Surrogate-model predictions for materials that may not exist (not calculations):

When Bi$_7$V$_3$W$_4$O$_{30}$ (P$\bar{1}$) is calculated with ML-DFT-r2SCAN, the energy distance from the lowest conduction band to the next is 0.05 eV.
When Cs6CeMgSe4S4 (P21/c) is calculated with ML-r2SCAN+rVV10, the energy distance from the lowest conduction band to the next is 0.00 eV.
When RbK4AgP2 (P63/mmc) is calculated with ML-r2SCAN+rVV10, the energy distance from the lowest conduction band to the next is 0.97 eV.
We ran ML-DFT-r2SCAN on AcInSeO$_6$ (P$\bar{3}$1c) and found that its energy distance from the lowest conduction band to the next is 0.66 eV.
We ran ML-DFT-r2SCAN on AsNbO$_5$ (P2$_1$2$_1$2$_1$) and found that its energy distance from the lowest conduction band to the next is 0.03 eV.
We ran ML-DFT-r2SCAN on Mg2STe (I-42d) and found that its energy distance from the lowest conduction band to the next is 0.70 eV.
We ran ML-r2SCAN+rVV10 on CaIF (P4/nmm) and found that its energy distance from the lowest conduction band to the next is 0.05 eV.
We ran ML-r2SCAN+rVV10 on C3H7ClN6 (C2/m) and found that its energy distance from the lowest conduction band to the next is 0.06 eV.
We ran ML-DFT-r2SCAN on HgO2 (C2/m) and found that its energy distance from the lowest conduction band to the next is 2.27 eV.
When Li6PbZnGa4F24 (P312) is calculated with ML-r2SCAN+rVV10, the energy distance from the lowest conduction band to the next is 3.74 eV.
We ran ML-r2SCAN+rVV10 on RbLaMg$_3$Zn$_{10}$S$_{15}$ (C2) and found that its energy distance from the lowest conduction band to the next is 0.31 eV.
When SrHg$_3$B$_6$O$_{13}$ (I$\bar{4}$3m) is calculated with ML-DFT-r2SCAN, the energy distance from the lowest conduction band to the next is 1.46 eV.
We ran ML-DFT-r2SCAN on BaSrZnO3 (Cmcm) and found that its energy distance from the lowest conduction band to the next is 1.33 eV.
When K$_2$In$_2$AsP$_7$ (I$\bar{4}$3m) is calculated with ML-DFT-r2SCAN, the energy distance from the lowest conduction band to the next is 0.22 eV.
We ran ML-r2SCAN+rVV10 on Ba$_9$H$_{19}$B$_{10}$N (P$\bar{1}$) and found that its energy distance from the lowest conduction band to the next is 0.06 eV.
When Na$_2$Mo$_2$O$_7$ (C2/m) is calculated with ML-DFT-r2SCAN, the energy distance from the lowest conduction band to the next is 0.09 eV.